Output of a DFT surrogate for possibly hypothetical materials (not simulated directly)

ML-r2SCAN gives trigonal As2 Hf1 P2 Ti3 (P3m1) an absorption cross section per unit volume of a small sphere in water from 700 to 1350 nm of 5.50 μm²/μm³. ML-r2SCAN predicts that tetragonal Al4 Ga3 Ru9 Sn2 (P4/mmm) has an absorption cross section per unit volume of a small sphere in water from 700 to 1350 nm of 11.6 μm²/μm³. ML-r2SCAN+rVV10 gives orthorhombic Al1 Au1 Ba2 Pd2 (Ibam) an absorption cross section per unit volume of a small sphere in water from 700 to 1350 nm of 6.09 μm²/μm³. ML-r2SCAN+U gives tetragonal F6 In1 Nb2 (I4/mmm) an absorption cross section per unit volume of a small sphere in water from 700 to 1350 nm of 2.42 μm²/μm³. ML-r2SCAN gives Hf5CrRu5 (C2/m) an absorption cross section per unit volume of a small sphere in water from 700 to 1350 nm of 3.94 μm²/μm³. ML-r2SCAN predicts that rhombohedral Be1 Cu6 Mg6 (R-3m) has an absorption cross section per unit volume of a small sphere in water from 700 to 1350 nm of 2.73 μm²/μm³. ML-r2SCAN gives AlPd2Ge2 (I4/mmm) an absorption cross section per unit volume of a small sphere in water from 700 to 1350 nm of 4.95 μm²/μm³. ML-r2SCAN predicts that orthorhombic Al6 Co5 Pt1 (Cmmm) has an absorption cross section per unit volume of a small sphere in water from 700 to 1350 nm of 7.20 μm²/μm³. ML-r2SCAN predicts that tetragonal Ag1 Hg3 Zr4 (I4/mmm) has an absorption cross section per unit volume of a small sphere in water from 700 to 1350 nm of 6.54 μm²/μm³. ML-r2SCAN predicts that BaZn2Ga2 (P4/nmm) has an absorption cross section per unit volume of a small sphere in water from 700 to 1350 nm of 6.84 μm²/μm³. ML-r2SCAN gives L12 trinickel silicide an absorption cross section per unit volume of a small sphere in water from 700 to 1350 nm of 2.21 μm²/μm³. ML-r2SCAN predicts that monoclinic As2 Nb3 O1 Sc6 (C2/m) has an absorption cross section per unit volume of a small sphere in water from 700 to 1350 nm of 5.30 μm²/μm³.